# Surrogate-model predictions for possibly hypothetical materials (not calculations)

ML-r2SCAN+rVV10 predicts that the NbRuSb(100)/Cr₂AlC(0001) interface (remark: this method failed a lab check) has a work of separation per unit area of 3.93 J/m². ML-r2SCAN+rVV10 gives bilayer Bi2S3 (remark: this method failed a lab check) a separation energy per unit area of 0.271 J/m². ML-hybrid DFT (HSE06) gives orthorhombic Cd₉O₁₉Te₃Zr₂ [Pmmm] an estimated Eg of 2.32 eV. ML-r2SCAN with HSE06's shift predicts that amorphous Ir64Ge18Al18 oxide (remark: a learned potential made the glass; this method failed a lab check) has an estimated band gap energy by the Tauc method of 3.85 eV. ML-r2SCAN+rVV10 gives monoclinic Pd₅STe₂ [C2/c] a compression modulus of 105 GPa. ML-hybrid DFT (HSE06) predicts that tetragonal Ag₇S₄ [I4₁] has an estimated Eg of 0.00 eV. ML-DFT (r2SCAN) predicts that cubic Ni₆Pr₁₂Zn [Im3̄] has a free-carrier plasma frequency of 1.91 eV. ML-r2SCAN+rVV10 with HSE06 band edges predicts that baddeleyite-type ZrO₂(111) covered by Al(111) has a Schottky barrier Φn of 0.95 eV. ML-r2SCAN+rVV10 with HSE06 band edges gives interstitial Br in Na4Ag2SbP [Amm2] (in the growth that favours it most) (remark: further charges may be stable) a ΔHf (EF = E_VBM + Eg/2) of 2.38 eV. ML-r2SCAN+rVV10 predicts that melt-quenched amorphous SiH (atomic ratio Si:H = 54:46, 2.187 g/cc) (remark: a learned potential made the glass) has a Young's modulus E of 86 GPa. ML-r2SCAN+rVV10 with HSE06 band edges gives Sb(0001) on YAlO3(001) (orthorhombic perovskite structure) a Schottky barrier Φn of 3.99 eV. ML-DFT (r2SCAN) gives Ti4NbAl2O [C2] an estimated Eg of 0.00 eV. ML-DFT (r2SCAN) gives the (310) surface plane of cubic La₁₂O₂₀Sn [I23] an ionization energy of 4.62 eV. ML-DFT (r2SCAN) predicts that amorphous As72Al20Mg8 oxide (remark: a learned potential made the glass) has an estimated bandgap with tail states of 3.41 eV. ML-r2SCAN with HSE06's shift gives melt-quenched amorphous Si₀.₇Al₀.₁₇Ti₀.₁₃O₁.₉₂ (remark: a learned potential made the glass; this method failed a lab check) an estimated band gap energy by the Tauc method of 4.67 eV. ML-RPBE predicts that the (100) surface plane of orthorhombic P₄Sr₃Y₂ [Immm] has an Ead of O using RPBE of -1.01 eV.